compound  symmetry  case  functional  remark  result
Mn₂IrGe  I4̄m2, no. 119  -  ML-r²SCAN  -  formation enthalpy -0.33 eV/atom
Na₂CdZrF₈  Cmmm, no. 65  -  ML-HSE  -  predicted band gap Eg 7.51 eV
PtCoO₂/diamond(001) metal-semiconductor junction  -  -  ML-r2SCAN with HSE06 band edges  this method failed a lab check  electron barrier height 3.66 eV
high-temperature BaSiO₃(001)/orthorhombic AlGaN₂(010) [wurtzite (10-10)] heterojunction  -  -  ML-r2SCAN+rVV10 with HSE06 band edges  -  ΔEv (film relative to the substrate) -1.65 eV
K₂MgZr₂Se₆  C2/m, no. 12  -  ML-r2SCAN+rVV10  -  hole effective mass mh* 0.64 m_e
amorphous Y0.7Ba0.3O1.35 on 4H-SiC  -  -  ML-r2SCAN with hybrid band edges  a learned potential made the glass; this method failed a lab check  conduction-edge offset (insulator minus the semiconductor) -0.22 eV
BaAuSF  Cmme, no. 67  C replacing S (C_S)  ML-HSE  further charges may be stable  acceptor level (1-/0) above Ev 1.61 eV
KCr₃S₅  C2/m, no. 12  -  ML-r2SCAN+rVV10  -  predicted band gap Eg 1.29 eV
rhombohedral KPrS₂(0001)/trigonal SrSb₂O₆(101̄1) heterojunction, lattice match 2  -  -  ML-r2SCAN+rVV10 with HSE06 band edges  4f levels left out  ΔEv (film relative to the substrate) 3.93 eV
Im-3m Ra(110) on R-3m RbDyS2(0001)  -  -  ML-r2SCAN+rVV10  this method failed a lab check  ideal work of separation 0.16 J/m2
ZnTe/Hg0.4375Cd0.125Mg0.4375Se on InP(001)  -  -  ML-HSE06 + spin-orbit coupling  this method failed a lab check  ΔEc (second layer relative to the first layer) -1.53 eV
NbTi₇As₈O₂₈  C2, no. 5  -  ML-r2SCAN+U  -  formation enthalpy -2.33 eV/atom
Al₀.₈₇₅Ga₀.₁₂₅As₀.₈₇₅P₀.₁₂₅–Al₀.₇₅Ga₀.₂₅As₀.₈₁₂₅P₀.₁₈₇₅ heterointerface, (001) orientation, at the in-plane lattice constant of Si  -  -  ML-HSE06 + spin-orbit coupling  this method failed a lab check  ΔEv (first layer relative to the second layer) -0.03 eV
Cs3SbS4  Pnma  -  ML-HSE  -  predicted band gap Eg 3.40 eV
Au₂Pb/β-Ga₂O₃(001) metal-semiconductor junction  -  -  ML-r2SCAN with HSE06 band edges  this method failed a lab check  electron barrier height 1.02 eV
a-La48Sb43As9  -  -  ML-r2SCAN+rVV10  a learned potential made the glass  tensile modulus 47.8 GPa